| Formula | Symmetry | Theory | Imaginary part of the dielectric constant due to interband transitions at 3 eV |
|---|---|---|---|
| monoclinic La3PtIn | #12 | ML-DFT-r2SCAN | 9 |
| orthorhombic VMo2Rh3 | #65 | ML-DFT-r2SCAN | 28 |
| orthorhombic ErNi2Sn2 | #47 | ML-DFT-r2SCAN | 12 |
| YSr4S5 | C2/m | ML-r2SCAN+rVV10 | 0.19 |
| Mg2Ti2Ir3 | R-3m | ML-DFT-r2SCAN | 15 |
| orthorhombic NiSnGa2 | #63 | ML-DFT-r2SCAN | 17 |
| trigonal La2In2FeGe5 | #164 | ML-DFT-r2SCAN | 19 |
| W5Au4Si4 | P-62m | ML-DFT-r2SCAN | 17 |
| monoclinic HfSc4BeInGeN2 | #12 | ML-DFT-r2SCAN | 12 |
| rhombohedral SrNi2Ir | #166 | ML-DFT-r2SCAN | 10 |
| Ba2AlSn3 | Cm | ML-DFT-r2SCAN | 16 |
| tetragonal Hf2ZrAl7Au2 | #132 | ML-DFT-r2SCAN | 18 |
| orthorhombic CaMg2Y | #71 | ML-DFT-r2SCAN | 7.2 |
| La4Sn2As4Rh3Au3 | P4/mmm | ML-DFT-r2SCAN | 12 |
| VNiB3 | Cmcm | ML-DFT-r2SCAN | 15 |
| Ni6CuZn5 | Immm | ML-DFT-r2SCAN | 8 |
| tetragonal MgTaAl | #129 | ML-DFT-r2SCAN | 17 |
| orthorhombic Sc2ZnSnGe | #59 | ML-DFT-r2SCAN | 15 |
| orthorhombic BaNi5Ga3 | #51 | ML-DFT-r2SCAN | 9 |
| YAu3Si2 | C2/m | ML-DFT-r2SCAN | 14 |
| tetragonal Ra3Y12SiTe9Se | #115 | ML-r2SCAN+rVV10 | 5.1 |
| tetragonal BaIn4Bi2 | #136 | ML-r2SCAN+rVV10 | 13 |
| orthorhombic Sr3Rh2Ga9 | #71 | ML-DFT-r2SCAN | 13 |
| rhombohedral Ni4BP7 | #146 | ML-DFT-r2SCAN | 20 |